Surrogate-model predictions

{"compound": "alpha-Al2O3", "space_group": "R-3c", "system": "Be on Al's site next to Li on Al's site", "method": "ML-predicted HSE06", "energy lowering upon pairing, Be_Al(0) + Li_Al(0) → Be_Al–Li_Al(0) [eV]": 0.93}
{"compound": "monoclinic HfO2", "system": "Ca_Hf-Fe_i pair", "method": "ML-estimated HSE06", "binding energy for Ca_Hf(-2) + Fe_i(+3) → Ca_Hf–Fe_i(+1) [eV]": 2.1}
{"compound": "HfZrO4", "space_group": "Pc", "system": "Sc-on-Hf substitution in the first coordination shell of substitutional Y on the Hf site, an ordered alloy", "method": "ML-estimated HSE06", "charge-neutral pair binding energy [eV]": 0.9}